Surrogate-model predictions

Crystal & Functional & Remark & Work of separation (WoS) [J/m2] \\
\hline
P63/mmc Ti2AlN(0001) on R-3 CaPdF6(11-20) & estimated r²SCAN+rVV10 & this method failed a lab check: work of separation & 6.8 \\
YSi(010)/Ru(10$\bar{1}$1) & estimated r²SCAN+rVV10 & - & 3.1 \\
Pd(100)/Sr$_{3}$V$_{2}$O$_{8}$(0001) & estimated r²SCAN+rVV10 & this method failed a lab check: work of separation & 0.9 \\
Tl(0001)/MoB$_{2}$(10$\bar{1}$4) & estimated r²SCAN+rVV10 & - & 1.5 \\